Machine-learning estimates, not calculations

ML-predicted r²SCAN+rVV10 predicts that ilmenite-type calcium stannate (10-14) covered by Co$_{2}$MnAl(110) (remark: this method failed a lab check: work of separation) has a work of separation of 2.1 J/m².
ML-predicted r²SCAN+rVV10 gives pentatitanium trisilicide (10-11) covered by zinc(0001) a work of separation of 2.8 J/m².
ML-predicted r²SCAN+rVV10 gives SiC$_{2}$N$_{4}$(100) covered by ruthenium(0001) (remark: this method failed a lab check: work of separation) a work of separation of 1.1 J/m².
ML-predicted r²SCAN+rVV10 predicts that the Y-terminated yttrium diboride (0001) (aluminium diboride structure)/tungsten(110) interface (remark: this method has passed no lab check, and failed one on pairs that react) has a work of separation of 3.3 J/m².
ML-predicted r²SCAN+rVV10 gives SrMg$_{2}$Bi$_{2}$(0001) covered by orthorhombic strontium zirconate (010) a work of separation of 1.2 J/m².
ML-predicted r²SCAN+rVV10 gives P21 Te2O5(001) on Fm-3m Mg2Sn(111) a work of separation of 1.2 J/m².
ML-predicted r²SCAN+rVV10 gives Zn(0001) on WB(112) (α-MoB structure) (remark: this method has passed no lab check, and failed one on pairs that react) a work of separation of 2.2 J/m².
ML-predicted r²SCAN+rVV10 gives tantalum(100) covered by tantalum ditelluride (20-1) a work of separation of 2.2 J/m².